Surrogate-model predictions

Hf0.5Zr0.5O2 in hafnia's polar orthorhombic form, with Hf and Zr in alternate (001) planes, N at an interstitial site with Ta at a site normally held by Hf as its nearest neighbour | estimated HSE06 | binding energy (positive if they attract) (between neutral defects) 2.51 eV
4H-SiC (P63mc), complex of Cl in place of one C atom and Sn on the C site | ML-predicted HSE06 | complex binding energy with E_F at the conduction band's bottom 0.16 eV
MgO (Fm-3m), interstitial I diffusion, rock-salt, charge -1 | ML-HSE06 | energy barrier for diffusion (excluding formation) 1.74 eV
diamond, In occupying one C site with one Mn atom in an interstitial position as its nearest neighbour | surrogate HSE06 | binding energy (positive if they attract) (In_C(-1) + Mn_i(+2) → In_C–Mn_i(+1)) 3.41 eV